Surrogate-model predictions

crystal & symmetry & system & method & result \\
\hline
zinc-blende GaP & - & interstitially diffusing Ba in charge state +2 & ML-r2SCAN & rate-limiting migration barrier 1.24 eV \\
YOF & R-3m & interstitial Au atoms in the +1 charge state, rhombohedral & ML-predicted HSE06 & migration energy 1.38 eV \\
Sc2O3 & - & interstitial W atoms with charge +6, bixbyite & ML-predicted r2SCAN & migration enthalpy 2.49 eV \\
CaF2 & - & Pt interstitial [+2], fluorite-type & ML-estimated r2SCAN & migration enthalpy 2 eV \\
bulk hexagonal BN & - & diffusing La interstitials carrying total charge +3 & ML-HSE06 & hopping barrier for long-range diffusion 0.98 eV \\
HfZrO4 & Pc & mobile interstitial Si carrying total charge +2, ordered ferroelectric & ML-predicted r2SCAN & migration barrier 1.54 eV \\
YF3 & Pnma & interstitial boron diffusion, orthorhombic, charge +1 & surrogate HSE06 & activation energy for migration 1.15 eV \\
quartz-type GeO2 & - & vacancy-assisted C on O sites (with V_O) in the 0 charge state & estimated r2SCAN & migration barrier 3.03 eV \\